Surrogate-model predictions

At the ML-estimated r2SCAN+rVV10 level, YZn(111) grown on Cu3Al(100) shows a work of separation of 2.7 J/m².